Predictions of a model fitted to DFT for known or invented materials (not calculations)

* orthorhombic CrB(111) contact on cubic BeS(100), fit 2: ML-r2SCAN+rVV10 with HSE06 band edges (remark: this method failed a lab check) electron Schottky barrier 2.09 eV
* cubic HfN(100) contact on cubic Sc4C3(110): ML-r2SCAN+rVV10 with HSE06 band edges (remark: this method failed a lab check) electron Schottky barrier 0.67 eV
* cubic NbN(100) contact on cubic Mg3NF3(100): ML-r2SCAN+rVV10 with HSE06 band edges (remark: this method failed a lab check) electron Schottky barrier 1.82 eV
* TiSi2(010) [Cmcm] contact on trigonal CaCd2P2(10-11): ML-r2SCAN+rVV10 with HSE06 band edges (remark: this method failed a lab check) electron Schottky barrier 0.57 eV
* body-centered cubic Mo(110) contact on orthorhombic perovskite YScO3(110): ML-r2SCAN+rVV10 with HSE06 band edges (remark: this method failed a lab check) electron Schottky barrier 2.38 eV
* orthorhombic YGe3(010) contact on polar orthorhombic ZrO2(100): ML-r2SCAN+rVV10 with HSE06 band edges (remark: this method failed a lab check) electron Schottky barrier 0.86 eV
* orthorhombic NiGe(101) contact on rhombohedral RbErS2(10-14): ML-r2SCAN+rVV10 with HSE06 band edges (remark: this method failed a lab check; 4f levels left out) electron Schottky barrier 1.10 eV
* orthorhombic WTe2(001) contact on orthorhombic ScAlN2(010) [wurtzite (10-10)]: ML-r2SCAN+rVV10 with HSE06 band edges (remark: this method failed a lab check) electron Schottky barrier 3.41 eV
* P63/mmc PtSb(10-11) on P212121 Ag2GeO3(010): ML-r2SCAN+rVV10 with HSE06 band edges (remark: this method failed a lab check) electron Schottky barrier 0.15 eV
* orthorhombic WP2(010) contact on cubic GaAs(100): ML-r2SCAN+rVV10 with HSE06 band edges (remark: this method failed a lab check) electron Schottky barrier 0.84 eV
* Fm-3m Ag(111) on P42/mnm GeO2(100): ML-r2SCAN+rVV10 with HSE06 band edges (remark: this method failed a lab check) electron Schottky barrier -0.20 eV
* face-centered cubic Au(110) contact on cubic LaAlO3(110): ML-r2SCAN+rVV10 with HSE06 band edges (remark: this method failed a lab check) electron Schottky barrier 1.89 eV
* α-Al(110) contact on trigonal La2O2S(01-11): ML-r2SCAN+rVV10 with HSE06 band edges (remark: this method failed a lab check) electron Schottky barrier 0.88 eV
* Fm-3m Ni(111) on F-43m AlAs(110): ML-r2SCAN+rVV10 with HSE06 band edges (remark: this method failed a lab check) electron Schottky barrier 0.72 eV
* cubic HfN(100) contact on rhombohedral GeTe(11-20): ML-r2SCAN+rVV10 with HSE06 band edges (remark: this method failed a lab check) electron Schottky barrier 0.48 eV
* Fm-3m Pt(111) on P-3m1 Pr2O3(01-11): ML-r2SCAN+rVV10 with HSE06 band edges (remark: this method failed a lab check; 4f levels left out) electron Schottky barrier 3.00 eV